Ca2NiIn3 (space group Pmm2) by ML-r²SCAN -> plasma frequency along the direction where it is lowest 3.66 eV
Ca$_{3}$C$_{3}$Se (space group P$\bar{6}$m2, hexagonal), 300 K by ML-r²SCAN -> heat-capacity-weighted anharmonic phonon linewidth as a percentage of frequency 4.96
La$_{2}$MgGa$_{4}$Fe$_{2}$Ni$_{12}$Pt$_{3}$ (space group P$\bar{3}$m1, trigonal) by ML-r²SCAN -> bulk modulus 143 GPa
SrZn$_{2}$Mg (space group Cmcm, orthorhombic) by ML-r²SCAN -> 66 component of the elastic stiffness tensor in Voigt notation 19.9 GPa
CaCrO(AsO4) (space group C2/c) by ML-r2SCAN+U -> vibrational contribution to the free energy at 1000 K -188 meV atom⁻¹
HfTi$_{2}$Bi (space group P4/mmm, tetragonal) by ML-r²SCAN -> interband part of Im ε(ω) at a photon energy of 5 eV 10.6
Y3Ti3VGe10 (space group P6/mmm) by ML-r²SCAN -> speed of sound (transverse waves) 3.35 km/s
Be$_{2}$Cd$_{2}$As$_{4}$S$_{7}$O$_{7}$ (space group Cmmm, orthorhombic) by ML-r²SCAN -> vibrational contribution to the free energy at 600 K -82 meV atom⁻¹